* orthorhombic KCu2NbS4 [Ama2], (011) facet, from the bulk band edges: ML-HSE ionization energy 5.17 eV
* orthorhombic CaGaO(BO3) [Ccc2], O self-interstitial, in the growth regime where the defect forms most readily: ML-r2SCAN with HSE06 band edges (remark: further charges may be stable) formation energy with Fermi level in mid gap 2.63 eV
* Y-doped hcp-Co at 600 K: ML-r²SCAN free energy of segregation to grain boundaries -1.37 eV
* cubic Bi3ReO8 [I213], (211) facet, from the bulk band edges: ML-r²SCAN ionization energy 6.69 eV
* Bi(0001)/YAlO3(001) interface: ML-r2SCAN+rVV10 (remark: this method failed a lab check) work of separation 0.40 J/m²
* Pm-3n Nb3Ge(111)/F-43m ErNiSb(100) interface: ML-r2SCAN+rVV10 (remark: this method failed a lab check) work of separation 2.96 J/m²
* VSb2 on ZnS(001): ML-r²SCAN interface energy 0.87 J/m²
* orthorhombic LaBiAl2O6 [Cmc21]: ML-HSE estimated band gap 4.58 eV